# Predictions of a model fitted to DFT for materials that may not exist (not first-principles results)

With ML-r²SCAN, we obtain for monoclinic Pr(SO4)Cl (P2_1/c, monoclinic) an electron effective mass of 2.14 mₑ. Calculations on ScWAuO6 (Amm2) with ML-r2SCAN+U yield an electron effective mass of 0.97 mₑ. With ML-r2SCAN+rVV10, we obtain for tetragonal BaIn2Te4 (I422, tetragonal) an electron effective mass of 0.268 mₑ. Calculations on orthorhombic Pr4O4Se3 (Amm2, orthorhombic) with ML-r²SCAN yield an electron effective mass of 0.254 mₑ. Calculations on orthorhombic CsRb5Te3 (Pnma, orthorhombic) with ML-r²SCAN yield an electron effective mass of 0.30 mₑ. Calculations on monoclinic Li11In3B2H26 (P2/m, monoclinic) with ML-r²SCAN yield an electron effective mass of 0.73 mₑ. With ML-r2SCAN+U, we obtain for Na2TiCu5Si3O12 (P1) an electron effective mass of 8.4 mₑ. With ML-r2SCAN+U, we obtain for triclinic Bi2Co(SO4)2(WO3)2 (P-1, triclinic) an electron effective mass of 4.0 mₑ. Calculations on triclinic KTlCuCl3 (P-1, triclinic) with ML-r2SCAN+rVV10 yield an electron effective mass of 0.69 mₑ. Calculations on orthorhombic KNiAlF6 (C222, orthorhombic) with ML-r2SCAN+U+rVV10 yield an electron effective mass of 30 mₑ. Calculations on Ru4H3RaC12O12 (Cm) with ML-r2SCAN+rVV10 yield an electron effective mass of 12.9 mₑ. Calculations on orthorhombic LiTbO2 (Pnma, orthorhombic) with ML-r2SCAN+rVV10 yield an electron effective mass of 0.99 mₑ. Calculations on monoclinic SrPtBr6 (C2/c, monoclinic) with ML-r2SCAN+rVV10 yield an electron effective mass of 1.61 mₑ. Calculations on monoclinic LiNbO3 (C2/m, monoclinic) with ML-r²SCAN yield an electron effective mass of 3.0 mₑ. With ML-r²SCAN, we obtain for BaAc2HfB2O9 (Pm) an electron effective mass of 0.97 mₑ. With ML-r²SCAN, we obtain for monoclinic KLiZnP2O7 (P2_1/c, monoclinic) an electron effective mass of 0.58 mₑ. With ML-r2SCAN+rVV10, we obtain for hexagonal Rb2Zn2AsP (P-6m2, hexagonal) an electron effective mass of 0.126 mₑ. With ML-r2SCAN+rVV10, we obtain for orthorhombic V2MoO8 (Cmm2, orthorhombic) an electron effective mass of 0.91 mₑ. With ML-r2SCAN+rVV10, we obtain for tetragonal Li2Pa2Zn2IBr13 (P4/m, tetragonal) an electron effective mass of 25.0 mₑ. With ML-r2SCAN+U, we obtain for tetragonal ZnCoGaO4 (P4_122, tetragonal) an electron effective mass of 1.08 mₑ. Calculations on eriochalcite (CuCl2·2H2O) with ML-r2SCAN+U+rVV10 yield an electron effective mass of 18.5 mₑ. With ML-r²SCAN, we obtain for NaTlPdF6 (P42nm) an electron effective mass of 0.98 mₑ. With ML-r²SCAN, we obtain for orthorhombic CaBi2O(PO4)2 (Pnma, orthorhombic) an electron effective mass of 1.09 mₑ. Calculations on monoclinic C17H11MnN5S2 (C2/c, monoclinic) with ML-r2SCAN+rVV10 yield an electron effective mass of 5.3 mₑ. Calculations on CaCO3·6H2O (C2/c) with ML-r2SCAN+rVV10 yield an electron effective mass of 0.59 mₑ. Calculations on Se32H24N2O8Os2 (C2/m) with ML-r2SCAN+rVV10 yield an electron effective mass of 4.5 mₑ. With ML-r²SCAN, we obtain for monoclinic BaV2O4(SeO3)2·H2O (P2_1/c, monoclinic) an electron effective mass of 8.7 mₑ. Calculations on trigonal GdSiBO5 (P3_1, trigonal) with ML-r²SCAN yield an electron effective mass of 35 mₑ. Calculations on orthorhombic MgB2C2 (Pnma, orthorhombic) with ML-r²SCAN yield an electron effective mass of 0.57 mₑ. Calculations on Fe5I5Br3F2 (P-31m) with ML-r2SCAN+U+rVV10 yield an electron effective mass of 7.4 mₑ. With ML-r²SCAN, we obtain for Cr3RuO6 (C2) an electron effective mass of 5.8 mₑ. Calculations on rhombohedral RbNaAl2Br8 (R-3, rhombohedral) with ML-r2SCAN+rVV10 yield an electron effective mass of 0.38 mₑ.